compound; symmetry; functional; remark; result
Ge3InSr2Zn4; P-4m2; ML-r2SCAN; -; formation energy -0.40 eV per atom
β-Al1.25In0.5Ga0.25O3/β-Al0.75Ga1.25O3 on β-Al0.75Ga1.25O3(010); -; an ML model of a dielectric-dependent hybrid+SOC; this method failed a lab check; hole barrier from the first layer into the second -0.12 eV